Estimated by a model fitted to DFT

## face-centered cubic Al (110) on tetragonal Pr2O2Te (101)
ML-predicted r2SCAN+rVV10 results
remark: this method failed a lab check: work of separation
ideal work of separation (W_sep): 0.84 J/m^2

## Fm-3m Mg2Sn(111) on R3m Sb2TeSe2(0001)
ML-predicted r2SCAN+rVV10 results
ideal work of separation (W_sep): 0.47 J/m^2

## I4/mmm Hf3Te2(001) on I4/mmm Mn3Ga(001)
ML-predicted r2SCAN+rVV10 results
ideal work of separation (W_sep): 1.53 J/m^2

## rhombohedral Ti5Al2C3 (0001) on cubic Rb2S (110)
ML-predicted r2SCAN+rVV10 results
remark: this method failed a lab check: work of separation
ideal work of separation (W_sep): 1.08 J/m^2

## Fm-3m Pt(100) on P2/c GdTaO4(001)
ML-predicted r2SCAN+rVV10 results
remark: this method failed a lab check: work of separation
ideal work of separation (W_sep): 1.29 J/m^2

## Fm-3m Au(111) on Pm-3m TbHg(100)
ML-predicted r2SCAN+rVV10 results
ideal work of separation (W_sep): 3.19 J/m^2

## R-3m RbYS2(10-11) on Pna21 ZnSiN2(100)
ML-predicted r2SCAN+rVV10 results
ideal work of separation (W_sep): 0.58 J/m^2

## hexagonal PtSb (10-10) on hexagonal Ti2AlC (0001)
ML-predicted r2SCAN+rVV10 results
ideal work of separation (W_sep): 3.5 J/m^2

## I-4 ZnGa2Se4(100) on P21/m HfSe3(001)
ML-predicted r2SCAN+rVV10 results
ideal work of separation (W_sep): 0.18 J/m^2

## hexagonal InN (10-10) on cubic BeSe (110)
ML-predicted r2SCAN+rVV10 results
ideal work of separation (W_sep): 1.12 J/m^2

## I4/mcm V5Si3(110) on Fm-3m Th(111)
ML-predicted r2SCAN+rVV10 results
ideal work of separation (W_sep): 3.28 J/m^2

## hexagonal MoC (10-10) on rhombohedral Bi2Se3 (0001)
ML-predicted r2SCAN+rVV10 results
remark: this method failed a lab check: work of separation
ideal work of separation (W_sep): 0.47 J/m^2

## Cmc21 Si2N2O(010) on R-3 ZnGeO3(0001)
ML-predicted r2SCAN+rVV10 results
ideal work of separation (W_sep): 2.16 J/m^2

## Fm-3m Th(110) on P2/c ZnWO4(010)
ML-predicted r2SCAN+rVV10 results
remark: this method failed a lab check: work of separation
ideal work of separation (W_sep): 1.84 J/m^2

## interface between K (110) and LaGaO3 (010)
ML-predicted r2SCAN+rVV10 results
remark: this method failed a lab check: a work of adhesion's change between two substrates
separation work: 1.69 J/m^2

## P63/mmc Pt2B(10-10) on P63/mmc Os(10-10)
ML-predicted r2SCAN+rVV10 results
ideal work of separation (W_sep): 4.42 J/m^2

## orthorhombic YSi (010) on tetragonal Sn (101)
ML-predicted r2SCAN+rVV10 results
ideal work of separation (W_sep): 1.67 J/m^2

## tetragonal Y2BiO2 (001) on trigonal AgScSe2 (10-14)
ML-predicted r2SCAN+rVV10 results
remark: this method failed a lab check: work of separation
ideal work of separation (W_sep): 2.14 J/m^2

## P42/nmc Nb4O5(100) on Cmcm CrB(111)
ML-predicted r2SCAN+rVV10 results
ideal work of separation (W_sep): 3.54 J/m^2

## cubic ZrC (100) on tetragonal FePt (101)
ML-predicted r2SCAN+rVV10 results
ideal work of separation (W_sep): 2.45 J/m^2

## TaN (10-11) (P-62m) on tetragonal Ta5Si3 (101)
ML-predicted r2SCAN+rVV10 results
ideal work of separation (W_sep): 3.68 J/m^2

## tetragonal Pt2Si (112) on B2 LiTl (100)
ML-predicted r2SCAN+rVV10 results
ideal work of separation (W_sep): 2.41 J/m^2

## hexagonal LiPd (0001) on Mn5Si3-type Ti5Si3 (0001)
ML-predicted r2SCAN+rVV10 results
ideal work of separation (W_sep): 3.8 J/m^2

## trigonal Ti2O (10-10) on tetragonal SnO2 (101)
ML-predicted r2SCAN+rVV10 results
remark: this method failed a lab check: work of separation
ideal work of separation (W_sep): 6.51 J/m^2